A fitted model's guesses for known or invented materials:

LaY$_{0.5}$Al$_{0.5}$O$_{3}$/Ba$_{0.5}$Ca$_{0.5}$Zr$_{0.25}$Hf$_{0.75}$O$_{3}$ heterojunction on a (001) GdScO$_{3}$ substrate
functional: an ML model of a dielectric-dependent hybrid with spin–orbit coupling
remark: this method failed a lab check
E$_{c}$(second layer) - E$_{c}$(first layer): -1.41 eV